Learned estimates of DFT results for real and hypothetical materials (not first-principles results).

Calculations on the (110) surface of Ca2Mg(HfO3)3 (space group P212121) with ML-DFT (r2SCAN) yield a surface energy per unit area of 1.44 J/m2.
Calculations on BaO-terminated cubic perovskite-structured BaSnO3 (001) covered by CoAl (110) with ML-r²SCAN+rVV10 with HSE06 band edges yield an n-type Schottky barrier of -0.40 eV.
With ML-r²SCAN+rVV10, we obtain for As–Se–S glass (6 at.% As, 74 at.% Se and 20 at.% S) (remark: a learned potential made the glass) a ρ of 3.79 g/cm3.
With ML-DFT (r2SCAN), we obtain for Tl5CrTcSn5Au4 (space group I4/mmm) a predicted energy gap of 0.00 eV.